| Formula | Space group | Case | Theory | Remark | Result |
|---|---|---|---|---|---|
| Ac12VSb2As9Se3 | C2/m | (001) slab | ML-RPBE | - | adsorption energy of O by RPBE -1.04 eV |
| P63mc CdSe(11-20) on P-3m1 Pd3P2S8(0001) | - | - | ML-r2SCAN+rVV10 with HSE06 band edges | - | valence offset (film less substrate) 1.16 eV |
| amorphous Hf75Ti25 oxide | - | - | ML-r2SCAN with HSE06's shift | a learned potential made the glass; this method failed a lab check | predicted Tauc gap 4.30 eV |
| Te65Sr35 glass | - | - | ML-r²SCAN | a learned potential made the glass | static dielectric constant 19.4 |